| crystal | symmetry | case | method | remark | result |
|---|---|---|---|---|---|
| ordered ZnTe0.25S0.75 | R3m, rhombohedral | - | ML-r²SCAN | - | electronic contribution to the dielectric constant 6.19 |
| amorphous SiO2/HfO2 with an oxide layer of Y | - | - | ML-r²SCAN | a learned potential made the glass; this method failed a lab check; the HfO2 is largely crystalline | ΔVth -0.389 V |
| Ag2CdSiTe4 | I-42m | Ag vacancy | ML-r²SCAN+rVV10 with HSE06 band edges | further charges may be stable | E(0/-1) - E_VBM 0.04 eV |
| 38.8Bi2O3–45TiO2–16.3Nb2O5 glass (mol%) | - | - | ML-r²SCAN+rVV10 | a learned potential made the glass | mass per unit volume 6.71 g/cc |
| BaLa2Ga2S | P4/mmm | - | ML-r²SCAN+rVV10 | - | shear elastic modulus 29.3 GPa |
| hexagonal MoS2(0001)/rhombohedral TlErS2(0001) heterostructure, fit 2 | - | - | ML-r²SCAN+rVV10 with HSE06 band edges | 4f levels left out | barrier height for holes going from the film to the substrate -1.18 eV |
| CoMg2B3(190) | Cmcm, orthorhombic | - | ML-r²SCAN | - | workfunction 4.10 eV |
| CdAsTe | P21 | - | ML-r²SCAN | - | estimated Eg 0.89 eV |
| glassy Ca74Cu26 | - | - | ML-r²SCAN | a learned potential made the glass | formation energy 0.03 eV atom⁻¹ |
| Ti2Co2Mg(01-15) | R-3m, rhombohedral | - | ML-r²SCAN | - | surface energy σ 1.83 J/m² |
| 74GeO2–26ZnO glass (mol%) | - | - | ML-r²SCAN+rVV10 | a learned potential made the glass | formation energy -1.69 eV atom⁻¹ |
| TiCoAlGa | F-43m, cubic | - | ML-HSE | - | estimated Eg 0.00 eV |
| Ga (elemental gallium) | P4132, cubic | dilute Sr solute | ML-r²SCAN | - | solution enthalpy referenced to the pure solute element 0.26 eV |
| HfNH | Pnma | Se on N's site | ML-r²SCAN with HSE06 band edges | further charges may be stable | E(0/-1) - E_VBM 2.45 eV |
| HfSnO4 | P-421m, tetragonal | at a temperature of 300 K | ML-r²SCAN | - | lattice thermal conductivity without isotope scattering 22.6 W/m-K |
| Ta0.51Si0.49O1.45N0.536 glass | - | - | ML-r²SCAN | a learned potential made the glass | estimated gap with tail states 2.50 eV |